These calculated values have been blurred a little, so none is exact.

Modelling W_Hf–Sc_Hf in ordered Hf0.5Zr0.5O2 (Pc, an ordered alloy) with approximate HSE06, one finds that the transition level above valence band (+1/0) is about 3.54 eV.
The entry for Ge_Si–Al_Si in quartz (SiO2) (P3221) records the approximate PBE0 transition level above valence band (+1/0) as 0.03 eV.
Evaluating the transition level above valence band (+1/0) for C_As–As_B in cubic BAs (F-43m) (remark: As_B–C_As(+1) can rearrange into a lower defect; As_B–C_As(0) can rearrange into a lower defect; As_B–C_As can rearrange into a lower defect) with approximate r2SCAN gives 0.61 eV.
Our approximate HSE06 estimate of the transition level above valence band (+2/+1) for Si_Ga–As_Ga in ZB GaAs is 0.76 eV.
